Machine-learning estimates, not calculations

ML-predicted HSE06 run on wurtzite AlN, Ca substituting for Al in the first coordination shell of Cl on the N sublattice finished: binding energy at E_F = the valence band's top = 0.18 eV
estimated HSE06 run on ferroelectric orthorhombic HfO2, complex of a vacant Hf site and a Na atom at an interstitial site finished: E_B (neutral) = 6.05 eV
ML-HSE06 run on SiC (space group P63mc), arsenic migration by the vacancy mechanism, 4H, on Si's site, paired with a vacancy of Si, charge 0 finished: hopping barrier for long-range diffusion = 4.99 eV
ML-estimated HSE06 run on B4 ZnO, P on O's site next to interstitial N (remark: shallow levels aren't counted) finished: thermodynamic charge transition level (+3/+2) from the valence band = 0.61 eV
ML-HSE06 run on α-Al2O3, Mo on Al's site next to P on Al's site finished: binding energy (attraction positive) for Mo_Al(0) + P_Al(0) → Mo_Al–P_Al(0) = 1.02 eV
surrogate HSE06 run on tetragonal SrTiO3, one Sb atom in place of a host Sr atom directly beside substitutional As on the Sr site finished: binding energy for As_Sr(-1) + Sb_Sr(+1) → As_Sr–Sb_Sr(0) = 0.6 eV
estimated r2SCAN run on orthorhombic NiSi, Ge_Si-V_Si pair finished: migration enthalpy = 1.61 eV
ML-estimated DFT-HSE06 run on ZnGaInO4 (space group P2/m), complex formed by vanadium in an interstitial position and vanadium in an interstitial position, an ordered alloy finished: pair binding energy (positive if bound) for E_F = E_v + E_g/2 = -1.22 eV